The tabulated ML-estimated total thermal conductivity of Y2SnBr4O15 is 1.7 W/(m K).
The tabulated ML-estimated total thermal conductivity of Cr0.98Fe0.02O2 is 5.5 W/(m K).
The tabulated ML-estimated a lattice parameter of RbTbF4 (P32, No. 145) is 7.33 ångströms.
The tabulated ML-estimated high-frequency dielectric constant of SrCu3Ge4O12 is 4.3.
The tabulated ML-estimated a lattice parameter of Sn5Ir6Si2 (P-62m) is 6.50 ångströms.
The tabulated ML-estimated melting point of BaTbCl5 is 1000 kelvins.
The tabulated ML-estimated volume per atom V₀ of Sn4Ir7P3 is 16.92 Å³.
The tabulated ML-estimated fundamental band gap of Ni3V1.95Sb0.05O8 is 2.16 electron volts.
The tabulated ML-estimated static dielectric constant of NaH4BrO2 is 4.60.
The tabulated ML-estimated fundamental band gap of Ba4InAgS0.8Se5.2 is 2.03 electron volts.
The tabulated ML-estimated fundamental band gap of AgGaSiS4 is 3.56 electron volts.
The tabulated ML-estimated lattice parameter c of Mn2MoO4 (R-3, No. 148) is 1.585 nm.
The tabulated ML-estimated fundamental band gap of Ag1.3Li0.7BiO3 is 1.61 electron volts.
The tabulated ML-estimated highest zone-centre phonon frequency of ReH6SiN3O4 [P-1, No. 2] is 3000 cm⁻¹.
The tabulated ML-estimated fundamental band gap of In2FeS3.14Se0.86 is 1.20 electron volts.
The tabulated ML-estimated highest zone-centre phonon frequency of Rb2BaSb2O7 is 790 cm⁻¹.